Q: What does ML-r2SCAN meta-GGA give for Ca4Mg3Ti4ZnO16 [P3] (at 300 K)?
A: The lattice contribution to thermal conductivity in the isotopically pure limit is 3.5 W/m·K.

Task: estimate the ML-r2SCAN meta-GGA result for K2Ge3MoWO13 [P2/m].
Answer: r2SCAN-BTE orientationally averaged lattice thermal conductivity at 300 K in the isotopically pure limit 1.63 W/m·K

Task: estimate the ML-r²SCAN+D4 result for tetragonal Li2InAlS4 [I-4, no. 82] (temperature: 300).
Answer: r2SCAN-BTE orientationally averaged lattice thermal conductivity at 300 K in the isotopically pure limit 10.2 W/m·K

Task: estimate the ML-r²SCAN+rVV10 result for BaSe [P63mc].
Answer: r2SCAN-BTE orientationally averaged lattice thermal conductivity at 300 K in the isotopically pure limit 4.5 W/m·K

Task: estimate the ML-r2SCAN meta-GGA result for orthorhombic Na9Co2Ag3O8 [Cmc21, no. 36] (at a temperature of 300 K).
Answer: lattice contribution to thermal conductivity in the isotopically pure limit 1.57 W/m·K

Task: estimate the ML-r2SCAN meta-GGA result for cubic Mg3ZnS4 [P-43m, no. 215].
Answer: r2SCAN-BTE orientationally averaged lattice thermal conductivity at 300 K in the isotopically pure limit 19.1 W/m·K

Task: estimate the ML-r²SCAN+rVV10 result for orthorhombic CsRbCdSnTe4 [I222, no. 23] (at a temperature of 300 K).
Answer: lattice contribution to thermal conductivity in the isotopically pure limit 0.68 W/m·K

Q: What does ML-r2SCAN meta-GGA give for cubic Mn4As6ON12 [I-43m, no. 217] (at a temperature of 300 K)?
A: The lattice contribution to thermal conductivity in the isotopically pure limit is 19.9 W/m·K.

Q: What does ML-r2SCAN meta-GGA give for K3ScNp2Te6 [P-1]?
A: The r2SCAN-BTE orientationally averaged lattice thermal conductivity at 300 K in the isotopically pure limit is 1.53 W/m·K.

Q: What does ML-r²SCAN+rVV10 give for trigonal BaCdZnP2 [P312, no. 149] (at a temperature of 300 K)?
A: The lattice contribution to thermal conductivity in the isotopically pure limit is 2.89 W/m·K.

Task: estimate the ML-r²SCAN+rVV10 result for triclinic Th2Te3Pb2S3 [P1, no. 1] (at a temperature of 300 K).
Answer: lattice contribution to thermal conductivity in the isotopically pure limit 0.99 W/m·K

Task: estimate the ML-r2SCAN meta-GGA result for monoclinic Sr2AuReO6 [P21/c, no. 14] (at a temperature of 300 K).
Answer: lattice contribution to thermal conductivity in the isotopically pure limit 1.48 W/m·K

Q: What does ML-r²SCAN+rVV10 give for SbAsO5 [P-1] (at 300 K)?
A: The lattice contribution to thermal conductivity in the isotopically pure limit is 12.8 W/m·K.

Q: What does ML-r²SCAN+rVV10 give for Ba3Sn4P6 [P21/m] (temperature: 300)?
A: The r2SCAN-BTE orientationally averaged lattice thermal conductivity at 300 K in the isotopically pure limit is 1.24 W/m·K.

Q: What does ML-r²SCAN+rVV10 give for AgMg2InTe4 [R-3m] (at 300 K)?
A: The lattice contribution to thermal conductivity in the isotopically pure limit is 1.07 W/m·K.

Q: What does ML-r²SCAN+rVV10 give for CuAlTeS [I212121]?
A: The r2SCAN-BTE orientationally averaged lattice thermal conductivity at 300 K in the isotopically pure limit is 4.3 W/m·K.

Task: estimate the ML-r²SCAN+rVV10 result for Ag2MgTiTe4 [I-42m] (at 300 K).
Answer: lattice contribution to thermal conductivity in the isotopically pure limit 0.78 W/m·K

Q: What does ML-r2SCAN meta-GGA give for monoclinic FePtInO5 [P2/m, no. 10] (at a temperature of 300 K)?
A: The lattice contribution to thermal conductivity in the isotopically pure limit is 15.2 W/m·K.

Q: What does ML-r²SCAN+rVV10 give for trigonal La2PaTlCu2Sn2Se9 [P3m1, no. 156] (at a temperature of 300 K)?
A: The lattice contribution to thermal conductivity in the isotopically pure limit is 0.59 W/m·K.

Q: What does ML-r2SCAN meta-GGA give for monoclinic Hf3Mn7Cr3Ge2O29 [C2/c, no. 15] (at a temperature of 300 K)?
A: The lattice contribution to thermal conductivity in the isotopically pure limit is 8.2 W/m·K.

Q: What does ML-r2SCAN meta-GGA give for orthorhombic Hf3O3N2 [Cmcm, no. 63] (at a temperature of 300 K)?
A: The lattice contribution to thermal conductivity in the isotopically pure limit is 15.8 W/m·K.

Q: What does ML-r2SCAN meta-GGA give for tetragonal NaBeP [P4/nmm, no. 129]?
A: The r2SCAN-BTE orientationally averaged lattice thermal conductivity at 300 K in the isotopically pure limit is 7.8 W/m·K.

Q: What does ML-r2SCAN meta-GGA give for rhombohedral CsTlO2 [R-3m, no. 166] (at a temperature of 300 K)?
A: The lattice contribution to thermal conductivity in the isotopically pure limit is 2.93 W/m·K.

Task: estimate the ML-r²SCAN+rVV10 result for tetragonal Cu2CdGeTe4 [I-4, no. 82] (at a temperature of 300 K).
Answer: lattice contribution to thermal conductivity in the isotopically pure limit 5.0 W/m·K